Approximate values from a learned model for known or invented materials:

Formula & Space group & Method & Remark & Result \\
\hline
tetragonal SrAu2Al2 & I4/mmm & ML-DFT-r2SCAN & - & 450 nm reflectance 64.0 % \\
I-42m Zr3GeO8(001)/P63/mmc WS2(0001) junction & - & ML-r²SCAN+rVV10 & - & minimum interfacial distance 2.98 angstrom \\
orthorhombic Ti3In3TeAs4 & Immm & ML-DFT-r2SCAN & - & stiffness matrix element C66 43.1 GPa \\
monoclinic SrGe(BO3)2 & C2/c & ML-r²SCAN + SOC & - & VB spin splitting 0.00 meV \\
PtBaSb4 & P21/c & ML-DFT-r2SCAN & - & real part of the dielectric function at 633 nm 5.3 \\
Hf2Zr2Cd2Sb & I-42m & ML-DFT-r2SCAN & - & unscreened Drude plasma frequency ħω_p 2.73 eV \\
P-6m2 WC(10-10)/Fm-3m SrF2(111) interface & - & ML-r²SCAN+rVV10 with HSE06 band edges & this method failed a lab check & p-type Schottky barrier 4.61 eV \\
HgCoCl3 & P63/mmc & ML-r²SCAN+U+rVV10 & - & vibrational free energy F_vib at T = 50 K 25.7 meV atom⁻¹ \\